{"compound": "P63/mmc Zn(0001) on I41/amd NbBO4(110)", "method": "ML-r2SCAN+rVV10 with HSE06 band edges", "remark": "this method failed a lab check", "n-type SBH [eV]": 0.4}